SrNb<sub>2</sub>O<sub>6</sub>(011) deposited on P<sub>2</sub>O<sub>5</sub>(100)
functional: ML-r2SCAN+rVV10 with HSE06 band edges
VBM of SrNb<sub>2</sub>O<sub>6</sub> relative to P<sub>2</sub>O<sub>5</sub>: 4.3 eV

Er2BaTe4 (space group Fd-3m)
functional: ML-r2SCAN+rVV10
conduction-band effective mass: 0.5 m0

Ca2CuIn3 (space group Pmm2)
functional: ML-DFT (r2SCAN)
free-carrier plasma frequency: 5.0 eV

Na<sub>2</sub>AgPbF<sub>8</sub> (sodium silver lead fluoride) (space group Cmmm, orthorhombic), missing F atom
functional: ML-hybrid DFT (HSE06)
remark: further charges may be stable
acceptor ionization energy (0/−1): 3.1 eV

Ti2Ga3 on ZnO(0001)
functional: ML-DFT (r2SCAN)
interface energy: -1.9 J m⁻²

orthorhombic Nd₄UTe₄WO₂₀ (space group Pmm2)
functional: ML-DFT (r2SCAN)
conduction-band effective mass: 16 m0

MgCu<sub>2</sub>/SiGe(110) Schottky junction
functional: ML-r2SCAN with HSE06 band edges
remark: this method failed a lab check
n-type Schottky barrier: 0.7 eV

interface of AlAs<sub>1−x</sub>P<sub>x</sub> (x = 0.25) with AlAs<sub>1−x</sub>P<sub>x</sub> (x = 0.125), pseudomorphic on AlP<sub>0.8125</sub>Sb<sub>0.1875</sub>(001)
functional: ML-HSE06+SOC
remark: this method failed a lab check
VBM of AlAs<sub>0.75</sub>P<sub>0.25</sub> relative to AlAs<sub>0.875</sub>P<sub>0.125</sub>: -0.1 eV

Mn (space group Fm-3m, cubic), Sr at infinite dilution
functional: ML-DFT (r2SCAN)
impurity solution energy relative to its pure element: 3.3 eV

Sr<sub>3</sub>MgO<sub>4</sub> (strontium magnesium oxide) (space group Cmmm, orthorhombic), (201) slab, from the bulk band edges
functional: ML-DFT (r2SCAN)
ionization energy: 3.8 eV

SeO<sub>7</sub> (space group Pmmn, orthorhombic)
functional: ML-r2SCAN+rVV10
hole mass: 8 m0

La<sub>3</sub>MgGaSe<sub>7</sub> (lanthanum magnesium gallium selenide) (space group P6<sub>3</sub>, hexagonal)
functional: ML-r2SCAN+rVV10
conduction-band effective mass: 1.1 m0